- amorphous Si44Pt27Al15Zr14 oxide: ML-r²SCAN (remark: a learned potential made the glass) static dielectric constant 7.7
- glassy La₀.₈₉Zr₀.₁₁Ox: ML-r²SCAN with HSE06's shift (remark: a learned potential made the glass; this method failed a lab check) predicted Tauc gap 4.95 eV